# Approximate values from a learned model for possibly hypothetical materials (not simulated directly)

formula; symmetry; method; remark; ω_max(Γ) [cm-1]
KLiBeCl4; #11; ML-r2SCAN+rVV10; without LO-TO splitting; 602
Ba3Gd2Mg2O9; #1; ML-r2SCAN0; without LO-TO splitting; 735
Tl2Pd(H2P2O7)2·2H2O; #2; ML-r2SCAN+U; without LO-TO splitting; 3472
Hf2AlC; #194; ML-DFT (r2SCAN); without LO-TO splitting; 608
Cs2PdF4; P4/mmm; ML-DFT (r2SCAN); without LO-TO splitting; 525
MgBe4TeSe4; #82; ML-r2SCAN+rVV10; without LO-TO splitting; 545
K2Y3Ge4MoO16; Pnma; ML-DFT (r2SCAN); without LO-TO splitting; 924
Li2CuCl4; Cm; ML-r2SCAN+rVV10; without LO-TO splitting; 364
C10H18F6N4Si; #14; ML-r2SCAN+rVV10; without LO-TO splitting; 3370
NaFeTiO4; Pmc21; ML-r2SCAN+U; without LO-TO splitting; 767
Pr2VO4(AsO4); #119; ML-DFT (r2SCAN); without LO-TO splitting; 909
Si8Os2PdW3; #127; ML-DFT (r2SCAN); without LO-TO splitting; 472